Surrogate-model predictions

formula & method & remark & result \\
\hline
film of hexagonal hafnium(0001) on wurtz-stannite Cu$_{2}$CdSiSe$_{4}$(010) & ML-estimated r²SCAN+rVV10 & this method failed a lab check: work of separation & separation work 2.4 J m⁻² \\
film of α-Pt$_{2}$Si(101) on rock-salt magnesium oxide (100) & ML-estimated r²SCAN+rVV10 & this method failed a lab check: work of separation & separation work 0.8 J m⁻² \\
zirconium(0001) coating on ruthenium diboride (110) & ML-estimated r²SCAN+rVV10 & this method has passed no lab check, and failed one on pairs that react & ideal work of separation (W$_{sep}$) 5.1 J m⁻² \\
film of tetragonal dititanium nitride (210) on cubic ytterbium(110) & ML-estimated r²SCAN+rVV10 & - & separation work 1.7 J m⁻² \\
Fm-3m Co2MnSi(111) on P6/mmm YSi2(11-20) & ML-estimated r²SCAN+rVV10 & - & separation work 4.2 J m⁻² \\
film of trigonal dititanium oxide (0001) on C15 YRh$_{2}$(111) & ML-estimated r²SCAN+rVV10 & - & separation work 3.9 J m⁻² \\
film of cubic LaMg(100) on hexagonal titanium(10$\bar{1}$0) & ML-estimated r²SCAN+rVV10 & - & separation work 2.4 J m⁻² \\
film of orthorhombic Sr$_{2}$PdO$_{3}$(001) on cubic potassium hexachloroplatinate (111) & ML-estimated r²SCAN+rVV10 & - & separation work 0.6 J m⁻² \\
Im-3m W(110) on Pnma Cr3C(010) & ML-estimated r²SCAN+rVV10 & - & separation work 6.2 J m⁻² \\
I41/amd WB(001) on Fm-3m PbS(100) & ML-estimated r²SCAN+rVV10 & this method failed a lab check: work of separation & separation work 1.2 J m⁻² \\
thallium(0001) coating on TaN-terminated tungsten carbide-type tantalum nitride (10$\bar{1}$1) & ML-estimated r²SCAN+rVV10 & this method has passed no lab check, and failed one on pairs that react & ideal work of separation (W$_{sep}$) 1.5 J m⁻² \\
film of hexagonal LaZn$_{5}$(10$\bar{1}$0) on rock-salt holmium monosulfide (100) & ML-estimated r²SCAN+rVV10 & - & separation work 1.5 J m⁻² \\
Re(0001) on GaN(10−10) (wurtzite structure) & ML-estimated r²SCAN+rVV10 & this method failed its lab check & ideal work of separation (W$_{sep}$) 2.6 J m⁻² \\
Pm-3m Ti3InN(100) on F-43m GaAs(110) & ML-estimated r²SCAN+rVV10 & this method failed a lab check: work of separation & separation work 2.1 J m⁻² \\
film of hexagonal tungsten carbide (10$\bar{1}$1) on orthorhombic chromium monoboride (021) & ML-estimated r²SCAN+rVV10 & - & separation work 6 J m⁻² \\
film of rhombohedral Ti$_{8}$C$_{5}$(0001) on monoclinic manganese phosphorus trisulfide (001) & ML-estimated r²SCAN+rVV10 & this method failed a lab check: work of separation & separation work 3.3 J m⁻² \\